Estimated by a model fitted to DFT

We ran ML-HSE06 on C on Ca's site next to Cl on F's site in fluorite CaF2 and found that its pair binding energy at total charge -4 is 1.73 eV.
We ran ML-estimated HSE06 on substitutional scandium on the silicon sublattice beside an indium atom occupying a silicon site in β-Si3N4 and found that its binding energy of the +1 complex is 0.42 eV.
We ran ML-HSE06 on a nearest-neighbor pair of a Zn atom occupying a Ga site and Sc substituting for Ga in β-Ga2O3 (remark: shallow levels aren't counted) and found that its transition level above valence band (0/-1) is 0.98 eV.
We ran surrogate HSE06 on Ag on Si's site next to C on Si's site in silicon (remark: shallow levels aren't counted) and found that its location of ε(+1/0) above the valence band edge is 0.11 eV.
When Ta migration by the interstitial mechanism in ZnSe in F-43m (zinc-blende, charge +4) is calculated with ML-predicted r2SCAN, the activation energy for migration is 1.59 eV.
When Pd atom at an interstitial site, q = +2 in ZnTe (zinc-blende) is calculated with ML-estimated r2SCAN, the long-range migration barrier is 0.65 eV.
When the C_i-Cr_i complex in diamond is calculated with ML-HSE06 (remark: shallow levels aren't counted), the transition level for 0/-1 relative to the VBM is 4.48 eV.
When the first-neighbour pair formed by Zn substituting for Ga and substitutional Sc on the Ga site in CuAu-I ordered InGaAs2 in P-4m2 (an ordered alloy) is calculated with surrogate HSE06, the binding energy (positive if they attract) (Sc_Ga(0) + Zn_Ga(-1) → Sc_Ga–Zn_Ga(-1)) is -0.01 eV.
When Hf substituting for Ga with Re at a site normally held by Ga as its nearest neighbour in wurtzite GaN in P63mc is calculated with ML-HSE06 (remark: shallow levels aren't counted), the transition level below conduction band (+4/+3) is 3.05 eV.
We ran surrogate HSE06 on the Cd-on-Si substitution and the Y-on-Hf substitution side by side in hafnon, HfSiO4 and found that its neutral binding energy is 0.78 eV.
We ran ML-predicted HSE06 on manganese on the aluminum site next to an extra, interstitial fluorine atom in rhombohedral LaAlO3 in R-3c (remark: shallow levels aren't counted) and found that its +1/0 ionization level above the VBM is 1.06 eV.
When W migration by the interstitial mechanism in ZrO2 in P42/nmc (tetragonal, charge +2) is calculated with surrogate r2SCAN, the kinetic barrier to long-range diffusion is 2.51 eV.
When a nearest-neighbor pair of rhenium in place of one zirconium atom and indium replacing a hafnium atom in HfZrO4 in Pc (an ordered alloy) is calculated with ML-estimated HSE06, the neutral binding energy is 3.22 eV.
We ran surrogate HSE06 on Ca on Hf's site next to interstitial Ni in monoclinic HfO2 (remark: shallow levels aren't counted) and found that its thermodynamic -1/-2 level above the valence band is 3.84 eV.
We ran ML-estimated HSE06 on Y on Ga's site next to a vacancy of As in zinc-blende GaAs (remark: shallow levels aren't counted) and found that its location of ε(+1/-1) above the valence band edge is 0.75 eV.
When Au(i) in charge state +1 in germanium is calculated with surrogate r2SCAN, the migration enthalpy is 0.18 eV.